# Learned estimates of DFT results for possibly hypothetical materials (not first-principles results)

compound  space group  case  theory  remark  result
PbS  Fm-3m  H in an interstitial position (H_i)  an ML model of the study of a defect (r2SCAN+rVV10, against HSE06's band edges)  further charges may be stable  mid-gap defect formation energy in the most favourable chemical-potential limit 1.6 eV
BaKF3  Pnma  Pm at the K position (Pm_K), in the growth that favours it most  ML-r2SCAN with HSE06 band edges  further charges may be stable  formation energy with the Fermi level at midgap -2.7 eV
Hf3Te3N2  Cm  Hf monovacancy (V_Hf), in the growth that favours it most  ML-r2SCAN with HSE06 band edges  further charges may be stable  formation energy with the Fermi level at midgap 3.4 eV
Tl2O  Pn-3m  O self-interstitial (O_i), in the growth that favours it most  ML-r2SCAN with HSE06 band edges  further charges may be stable  formation energy with the Fermi level at midgap 1.0 eV